Machine-learning estimates (not calculations)

At the ML model of the study of a defect (r2SCAN+rVV10, against HSE06's band edges) level, the Ca interstitial ($\mathrm{Ca_{i}}$) in tetragonal CdZn$_{2}$BeTe$_{4}$ (I$\bar{4}$) (remark: further charges may be stable) shows an energy of formation of the defect with the Fermi energy at the gap centre, in the growth limit that favours it of 2.8 eV. At the ML model of the study of a defect (r2SCAN, against HSE06's band edges) level, Si at the N position (SiN) in tetragonal Zn$_{2}$GaPN$_{4}$ (I$\bar{4}$) (remark: further charges may be stable) shows an energy of formation of the defect with the Fermi energy at the gap centre, in the growth limit that favours it of 7.1 eV. According to ML-r2SCAN+rVV10 with HSE06 band edges, Se at the F position (SeF) in monoclinic AsPO$_{2}$F$_{6}$ (C2/c) (under the most favorable growth conditions for the defect) (remark: further charges may be stable) has a midgap formation energy of 2.1 eV. According to an ML model of the study of a defect (r2SCAN, against HSE06's band edges), Mn at the Fe position (MnFe) in hexagonal FeN (P6$_{3}$mc) (remark: further charges may be stable) has an energy of formation of the defect with the Fermi energy at the gap centre, in the growth limit that favours it of 0.7 eV. According to an ML model of the study of a defect (r2SCAN, against HSE06's band edges), the H interstitial ($\mathrm{H_{i}}$) in triclinic BaLaMnNbO$_{6}$ (P1) (remark: further charges may be stable) has an energy of formation of the defect with the Fermi energy at the gap centre, in the growth limit that favours it of 1.1 eV. At the ML-r2SCAN+rVV10 with HSE06 band edges level, Sr at the Te position (SrTe) in tetragonal BaTe$_{2}$ (I4/mcm) (under the most favorable growth conditions for the defect) (remark: further charges may be stable) shows a midgap formation energy of 2.5 eV. According to ML-r2SCAN with HSE06 band edges, the Ag vacancy (VAg) in monoclinic Ag$_{2}$HfTe$_{3}$ (C2/m) (under the most favorable growth conditions for the defect) (remark: further charges may be stable) has a midgap formation energy of -0.2 eV. According to an ML model of the study of a defect (r2SCAN, against HSE06's band edges), interstitial Zn in Y2In3CoSnO10 (P-1) (remark: further charges may be stable) has an energy of formation of the defect with the Fermi energy at the gap centre, in the growth limit that favours it of 1.9 eV. At the ML-r2SCAN with HSE06 band edges level, Ga vacancy in Ga7AlAs8 (F-43m) (in the growth that favours it most) (remark: further charges may be stable) shows a midgap formation energy of 2.4 eV. At the ML model of the study of a defect (r2SCAN, against HSE06's band edges) level, B at the Si position (BSi) in hexagonal SiC (P6$_{3}$mc) (remark: further charges may be stable) shows an energy of formation of the defect with the Fermi energy at the gap centre, in the growth limit that favours it of 1.5 eV. At the ML model of the study of a defect (r2SCAN, against HSE06's band edges) level, the H interstitial ($\mathrm{H_{i}}$) in cubic ordered In$_{1.5}$Ga$_{0.5}$S$_{3}$ (Ia$\bar{3}$) (remark: further charges may be stable) shows an energy of formation of the defect with the Fermi energy at the gap centre, in the growth limit that favours it of 0.2 eV. At the ML model of the study of a defect (r2SCAN, against HSE06's band edges) level, Li at the Ni position (LiNi) in rhombohedral NiSi$_{64}$ (R$\bar{3}$m) (remark: further charges may be stable) shows an energy of formation of the defect with the Fermi energy at the gap centre, in the growth limit that favours it of 0.7 eV.